Machine-learning estimates for materials that may not exist:

P42/mnm GeO2(100) on P-3m1 Ba5Ta4O15(0001); ML-r2SCAN+rVV10; smallest cross-interface atomic separation 2.93 angstrom
monoclinic Ga2O3(100)/cubic C(111); ML-r2SCAN+rVV10; smallest cross-interface atomic separation 1.46 angstrom
zircon-type NbBO4(100)/tetragonal MgH2(100); ML-r2SCAN+rVV10; smallest cross-interface atomic separation 1.78 angstrom
Pm-3m PbTiO3(110) on Fd-3m C(111), fit 2; ML-r2SCAN+rVV10; smallest cross-interface atomic separation 1.41 angstrom
cubic TbHg(110)/cubic CdS(100); ML-r2SCAN+rVV10; smallest cross-interface atomic separation 2.64 angstrom
body-centered cubic Ta(110)/cubic NbRuSb(110); ML-r2SCAN+rVV10; smallest cross-interface atomic separation 2.68 angstrom
NaCl-type TbAs(100)/tetragonal Ag2BaGeS4(001); ML-r2SCAN+rVV10; smallest cross-interface atomic separation 2.66 angstrom
D0a Cu3Al(100)/rhombohedral Ba2NF(0001); ML-r2SCAN+rVV10; smallest cross-interface atomic separation 1.96 angstrom
hexagonal La(0001)/cubic KCl(100); ML-r2SCAN+rVV10; smallest cross-interface atomic separation 3.24 angstrom
body-centered cubic Li(110)/hexagonal AlN(11-20), fit 2; ML-r2SCAN+rVV10; smallest cross-interface atomic separation 1.92 angstrom
I41/amd MoB(001) on Pm-3m RbPtCl3(100); ML-r2SCAN+rVV10; smallest cross-interface atomic separation 2.38 angstrom
hexagonal LaBr3(10-10)/tetragonal AlInP2(001) [zincblende (100)]; ML-r2SCAN+rVV10; smallest cross-interface atomic separation 2.91 angstrom
P63/m Si3N4(10-10) on Pbam Ca2SnO4(101), fit 2; ML-r2SCAN+rVV10; smallest cross-interface atomic separation 1.62 angstrom
cubic NaBr(110)/scheelite-type CaWO4(112); ML-r2SCAN+rVV10; smallest cross-interface atomic separation 2.25 angstrom
P-4m2 CdZnTe2(001) [zincblende (100)] on R-3c AlF3(10-14); ML-r2SCAN+rVV10; smallest cross-interface atomic separation 2.22 angstrom
cubic Laves phase LuIr2(100)/cubic CdF2(111), fit 3; ML-r2SCAN+rVV10; smallest cross-interface atomic separation 2.15 angstrom